Surrogate-model predictions

| crystal | symmetry | system | theory | result |
|---|---|---|---|---|
| HfZrO4 | Pc | copper-copper pair (Cu_Hf–Cu_Hf), an ordered alloy | surrogate HSE06 | pairing energy for Cu_Hf′′′ + Cu_Hf′′ -> (Cu_Hf-Cu_Hf)′′′′′ (> 0 is attractive) -0.25 eV |
| monoclinic HfO2 | - | iodine-iron pair (I_O–Fe_Hf) | ML-estimated HSE06 | pairing energy for Fe_Hf′′ + I_O• -> (Fe_Hf-I_O)′ (> 0 is attractive) 1.77 eV |
| 4H-SiC | P63mc | tellurium-germanium pair (Te_Si–Ge_C) | ML-estimated HSE06 | pairing energy for Ge_C× + Te_Si•• -> (Ge_C-Te_Si)•• (> 0 is attractive) 0.18 eV |
| bixbyite In2O3 | Ia-3 | K on In's site next to O on In's site | ML-predicted HSE06 | pairing energy for neutral pair from neutral constituents (> 0 is attractive) 3.61 eV |
| m-ZrO2 | - | vacancy-tin pair (v_Zr–Sn_Zr) | ML-predicted HSE06 | pairing energy for EF at midgap (> 0 is attractive) 0.27 eV |